ML-r2SCAN+rVV10 with HSE06 band edges gives Fe(110) on AlN(11−20) (wurtzite structure) an electron barrier of 2.76 eV.